Compound & Theory & Remark & Work per unit area to separate the interface into two free surfaces [J/m²] \\
\hline
Pd$_2$Si(0001)/HoAs(100) & ML-r²SCAN+rVV10 & this method failed a lab check & 1.8 \\